Estimated by a model fitted to DFT

According to surrogate r2SCAN+rVV10, F-43m CdSe(110) on Fm-3m Mg2Ge(110) has a work of separation of 1.41 J/m².
According to surrogate r2SCAN+rVV10, CuPd(110) on LaAlO3(10−10) (rhombohedral perovskite structure) (remark: this method failed a lab check: a work of adhesion's change between two substrates) has a work of separation of 1.15 J/m².